Pd5SiBi in P4/mmm | ML-DFT-r2SCAN | imaginary part of the interband dielectric function at 1.25 eV: 34.5
Sc3CuMn3Sn2 in P-62m | ML-DFT-r2SCAN | imaginary part of the interband dielectric function at 1.25 eV: 24.2
Y8ZnCo3Pt12Rh in Immm | ML-DFT-r2SCAN | imaginary part of the interband dielectric function at 1.25 eV: 33.5
Ni2W8C3N3 in P4/mbm | ML-DFT-r2SCAN | imaginary part of the interband dielectric function at 1.25 eV: 38.7
VNb2Zn in P63/mmc | ML-DFT-r2SCAN | imaginary part of the interband dielectric function at 1.25 eV: 39.6
Re3Al2Si4 in C222 | ML-DFT-r2SCAN | imaginary part of the interband dielectric function at 1.25 eV: 4.20
Pt5Bi2 in Cmcm | ML-DFT-r2SCAN | imaginary part of the interband dielectric function at 1.25 eV: 41.5
LaGaAl in P3m1 | ML-DFT-r2SCAN | imaginary part of the interband dielectric function at 1.25 eV: 21.2
TiMg4Sc in C2/m | ML-DFT-r2SCAN | imaginary part of the interband dielectric function at 1.25 eV: 34.3
Sr2RhGe in R3m | ML-r2SCAN+rVV10 | imaginary part of the interband dielectric function at 1.25 eV: 11.4
Sc2Ag4Al3 in Fmmm | ML-DFT-r2SCAN | imaginary part of the interband dielectric function at 1.25 eV: 29.8
SrCo4Si6 in Imm2 | ML-DFT-r2SCAN | imaginary part of the interband dielectric function at 1.25 eV: 16.6
TiTa2Bi in Cmcm | ML-DFT-r2SCAN | imaginary part of the interband dielectric function at 1.25 eV: 29.2
SrMnGa2Ge in P4/mmm | ML-DFT-r2SCAN | imaginary part of the interband dielectric function at 1.25 eV: 19.2
Ti10NSb6 in P-31m | ML-DFT-r2SCAN | imaginary part of the interband dielectric function at 1.25 eV: 28.8
ZrMn2B4 in Immm | ML-DFT-r2SCAN | imaginary part of the interband dielectric function at 1.25 eV: 28.0
Ca2Ga4P2Pt6Rh5 in Pm | ML-DFT-r2SCAN | imaginary part of the interband dielectric function at 1.25 eV: 30.6
Cd3In in P63/mmc | ML-DFT-r2SCAN | imaginary part of the interband dielectric function at 1.25 eV: 44.9
SrLaSb4Pt4 in P3 | ML-DFT-r2SCAN | imaginary part of the interband dielectric function at 1.25 eV: 21.6
Mn in P63/mmc | ML-DFT-r2SCAN | imaginary part of the interband dielectric function at 1.25 eV: 23.3
Pb3Co3S8 in P1 | ML-DFT-r2SCAN | imaginary part of the interband dielectric function at 1.25 eV: 8.0
SrCaSi2P6Ir12 in P4mm | ML-DFT-r2SCAN | imaginary part of the interband dielectric function at 1.25 eV: 20.2
Cs2Al in P21/m | ML-DFT-r2SCAN | imaginary part of the interband dielectric function at 1.25 eV: 9.8
MgLaPtZn in F-43m | ML-DFT-r2SCAN | imaginary part of the interband dielectric function at 1.25 eV: 23.0
YAu2Cu2Sn2 in R-3m | ML-DFT-r2SCAN | imaginary part of the interband dielectric function at 1.25 eV: 26.4
Ni14IrCu in Amm2 | ML-DFT-r2SCAN | imaginary part of the interband dielectric function at 1.25 eV: 40.3
La6Zn6NiPdPt4 in R-3m | ML-DFT-r2SCAN | imaginary part of the interband dielectric function at 1.25 eV: 27.7
LuCo2 in P63/mmc | ML-DFT-r2SCAN | imaginary part of the interband dielectric function at 1.25 eV: 36.8
BaCu6Ir2 in P4/mmm | ML-DFT-r2SCAN | imaginary part of the interband dielectric function at 1.25 eV: 29.2
SmOGa in P-62m | ML-DFT-r2SCAN | imaginary part of the interband dielectric function at 1.25 eV: 18.6
Er3Pd8In4 in Pnma | ML-DFT-r2SCAN | imaginary part of the interband dielectric function at 1.25 eV: 29.3
ScAlTc3W in P-3m1 | ML-DFT-r2SCAN | imaginary part of the interband dielectric function at 1.25 eV: 39.3